Rough figures, taken from calculations and perturbed at random

With approximate HSE06, we obtain for O<sub>i</sub>–P<sub>Si</sub> in 4H-carborundum (P6<sub>3</sub>mc, No. 186) (remark: at or just beyond a band edge in HSE06) a (2+/+) defect level above the top of the valence band of 0.04 eV.
With approximate HSE06, we obtain for Ta<sub>Hf</sub>–N<sub>O</sub> in monoclinic hafnium(IV) oxide a (−/2−) defect level above the top of the valence band of 5.89 eV.
With approximate HSE06, we obtain for C on Si's site next to interstitial F in alpha-quartz SiO2 (P3221) (remark: some electrons of C_Si–F_i(-3) may be the host's own; C_Si–F_i(-3) may not be converged; C_Si–F_i can rearrange into a lower defect) a (2−/3−) defect level above the top of the valence band of 7.85 eV.
Calculations on Va<sub>Zr</sub>–Ge<sub>Zr</sub> in monoclinic zirconium(IV) oxide (P2<sub>1</sub>/c, No. 14) with approximate HSE06 (remark: the host may rearrange around Ge_Zr–v_Zr(0); the host may rearrange around Ge_Zr–v_Zr(-2)) yield a (0/2−) defect level above the top of the valence band of 1.81 eV.
Calculations on P<sub>Si</sub>–P<sub>Si</sub> in zinc-blende Si<sub>0.5</sub>Ge<sub>0.5</sub> (chemically ordered alloy) with approximate HSE06 (remark: P_Si–P_Si(+2) can rearrange into a lower defect; P_Si–P_Si can rearrange into a lower defect) yield a (2+/+) defect level above the top of the valence band of 1.05 eV.
With approximate HSE06, we obtain for Va<sub>O</sub>–Va<sub>Hf</sub> in hafnium(IV) silicate (HfSiO<sub>4</sub>) (I4<sub>1</sub>/amd, No. 141) (remark: v_Hf–v_O(-4) may not be converged) a (3−/4−) defect level above the top of the valence band of 4.36 eV.
With approximate HSE06, we obtain for Se<sub>S</sub>–C<sub>S</sub> in molybdenite (moly disulfide) (P6<sub>3</sub>/mmc, No. 194) (remark: C_S–Se_S(-1) has its parts in two layers) a (0/−) defect level above the top of the valence band of 0.84 eV.
Calculations on C on O's site next to Ga on Al's site in alpha-Al2O3 (R-3c) with approximate HSE06 yield a (3+/2+) defect level above the top of the valence band of 1.56 eV.
Calculations on N on O's site next to interstitial H in β-Ga2O3 (C2/m) with approximate HSE06 yield a (3+/2+) defect level above the top of the valence band of 0.81 eV.
Calculations on Va<sub>Si</sub>–Se<sub>Si</sub> in c-elemental silicon with approximate HSE06 (remark: at or just beyond a band edge in HSE06) yield a (2+/+) defect level above the top of the valence band of -0.17 eV.
Calculations on Na on Ca's site next to Y on Ca's site in CaF2 (Fm-3m) with approximate HSE06 yield a (+/0) defect level above the top of the valence band of 0.84 eV.
Calculations on Si<sub>Ga</sub>–N<sub>O</sub> in indium gallium zinc oxide (InGaZnO<sub>4</sub>) (P2/m, No. 10) (chemically ordered alloy) with approximate HSE06 yield a (+/0) defect level above the top of the valence band of 1.86 eV.
With approximate HSE06, we obtain for Ga<sub>As</sub>–B<sub>Ga</sub> in zinc-blende gallium monoarsenide (F-43m, No. 216) (remark: B_Ga–Ga_As can rearrange into a lower defect) a (0/−) defect level above the top of the valence band of 0.48 eV.
Calculations on Al on Ge's site next to Si on Ge's site in α-quartz GeO2 (P3121) with approximate HSE06 yield a (0/−) defect level above the top of the valence band of 1.71 eV.
With approximate HSE06, we obtain for Si<sub>Al</sub>–S<sub>N</sub> in wurtzite aluminium nitride (remark: at or just beyond a band edge in HSE06) a (0/2−) defect level above the top of the valence band of 5.26 eV.
Calculations on Si<sub>Ga</sub>–O<sub>P</sub> in zinc-blende gallium monophosphide (F-43m, No. 216) with approximate HSE06 (remark: O_P–Si_Ga(-2) has rearranged away from the named sites) yield a (0/2−) defect level above the top of the valence band of 2.13 eV.
With approximate HSE06, we obtain for Si<sub>Sb</sub>–Ga<sub>Sb</sub> in zinc-blende gallium(III) antimonide (F-43m, No. 216) a (2−/3−) defect level above the top of the valence band of 0.73 eV.
Calculations on Ti<sub>Si</sub>–P<sub>Si</sub> in β-trisilicon tetranitride (P6<sub>3</sub>/m, No. 176) with approximate HSE06 (remark: some electrons of P_Si–Ti_Si(-3) may be the host's own; some electrons of P_Si–Ti_Si(-4) may be the host's own; P_Si–Ti_Si(-4) may not be converged) yield a (3−/4−) defect level above the top of the valence band of 5.32 eV.
Calculations on Y<sub>Hf</sub>–F<sub>O</sub> in ordered Hf<sub>0.5</sub>Zr<sub>0.5</sub>O<sub>2</sub> (Pc, No. 7) (chemically ordered alloy) with approximate HSE06 yield a (0/2−) defect level above the top of the valence band of 5.12 eV.
Calculations on Re<sub>W</sub>–Cl<sub>Se</sub> in 2H-tungsten(IV) selenide with approximate HSE06 (remark: at or just beyond a band edge in HSE06) yield a (0/−) defect level above the top of the valence band of 1.48 eV.
With approximate HSE06, we obtain for F<sub>i</sub>–Mg<sub>Ga</sub> in α-gallium mononitride (remark: Mg_Ga–F_i can rearrange into a lower defect) a (0/−) defect level above the top of the valence band of 0.75 eV.
With approximate HSE06, we obtain for interstitial H next to interstitial H in Cu2O (Pn-3m) a (+/0) defect level above the top of the valence band of 0.08 eV.
Calculations on Va<sub>Ga</sub>–Be<sub>Ga</sub> in CuAu-type In<sub>0.5</sub>Ga<sub>0.5</sub>As (chemically ordered alloy) with approximate HSE06 (remark: Be_Ga–v_Ga(0) can rearrange into a lower defect; the host may rearrange around Be_Ga–v_Ga(0); Be_Ga–v_Ga(-1) can rearrange into a lower defect; Be_Ga–v_Ga can rearrange into a lower defect) yield a (0/−) defect level above the top of the valence band of 0.47 eV.
With approximate HSE06, we obtain for the point defect As<sub>B</sub> in cubic boron monoarsenide (F-43m, No. 216) a (2+/+) defect level above the top of the valence band of 0.79 eV.